Estimates, from a fitted model

# ML-estimated formation enthalpy [eV atom⁻¹]; ML-estimated volume per atom [Å³ per atom]; ML-estimated bulk modulus [GPa]; ML-estimated Debye temperature θ_D [K]
Ag<sub>24</sub>Bi<sub>2</sub>Ge<sub>3</sub>O<sub>21</sub>, -0.59, 15.29, 78, 200
AgPbF<sub>6</sub>, -1.68, 14.99, 22.2, 179
TaH<sub>4</sub>BrO<sub>4</sub>, -1.60, 12.23, 27.4, 261
thallium tribromide (TlBr<sub>3</sub>), -0.58, 33.8, 12.7, 104
PdBr, -0.36, 22.7, 32.1, 158
Ta3AuN, -0.59, 14.85, 265, 287
SeWO<sub>4</sub>, -1.56, 14.26, 46.7, 268
CeSb<sub>3</sub>, -0.75, 28.0, 59, 210
Ba<sub>4</sub>Cd<sub>2</sub>BN<sub>5</sub>, -0.72, 20.2, 58, 237
Cs2ZnI4, -1.40, 47.1, 9.4, 95.2
Eu<sub>2</sub>Pd<sub>2</sub>O<sub>7</sub>, -1.88, 12.10, 187, 400
RbPdCl3 (Pnma), -1.34, 26.8, 18.0, 163
rubidium magnesium hydride (RbMgH<sub>3</sub>), -0.35, 14.40, 32.0, 416
TmLuO3 (Pnma), -3.91, 13.30, 161, 399
Hf<sub>5</sub>Pb<sub>3</sub>, -0.36, 22.6, 103, 181
Pr<sub>3</sub>Eu, -0.04, 38.7, 20.0, 134
Gd<sub>4</sub>SiO<sub>4</sub> (Cmc2<sub>1</sub>, No. 36), -3.01, 17.57, 111, 353
Mn<sub>2</sub>V<sub>2</sub>Ge<sub>3</sub>O<sub>12</sub>, -2.15, 11.57, 107, 464
Ni<sub>2</sub>TaGe, -0.40, 13.05, 197, 231
InAg<sub>3</sub>O<sub>3</sub>, -0.75, 14.85, 100, 199
silver metagermanate (Ag<sub>2</sub>GeO<sub>3</sub>), -1.01, 14.25, 79, 231
LiCuSbS<sub>4</sub>, -0.53, 20.7, 37.0, 262
K<sub>4</sub>As<sub>3</sub>, -0.56, 32.7, 19.2, 200
Li<sub>1.4</sub>In<sub>0.6</sub>, -0.26, 18.75, 28.0, 284
Ca3Sm2H12, -0.63, 11.48, 55, 465
HgSe<sub>2</sub>, -0.15, 25.3, 46.7, 160
TmN<sub>2</sub>, -1.20, 11.29, 178, 425
ZrC<sub>2</sub>, -0.48, 11.36, 193, 640
KBaCoF<sub>5</sub>, -3.20, 15.57, 45.6, 305
Zr<sub>3</sub>Nb<sub>2</sub>Al<sub>2</sub>S<sub>3</sub>O<sub>20</sub>, -2.68, 13.91, 70, 434
NbMoO<sub>3</sub>F<sub>5</sub>, -2.66, 14.55, 22.1, 270
Ba4Ta2WO12, -3.15, 14.33, 109, 340